Estimates for ideal, clean interfaces

Calculations on SnO2(110) deposited on RbDyS2(11-20) with ML-r2SCAN+rVV10 yield a work of separation of 1.07 J/m².
With ML-r2SCAN+rVV10, we obtain for Yb(100) deposited on YbIn(100) a work of separation of 2.41 J/m².